1. Cr(110) on Ga2O3(100) (β-gallia structure): ML-r2SCAN+rVV10 with HSE06 band edges electron barrier 0.16 eV
2. Ga(010) on AlF3(11−20) (rhombohedral trifluoride type): ML-r2SCAN+rVV10 with HSE06 band edges electron barrier 2.17 eV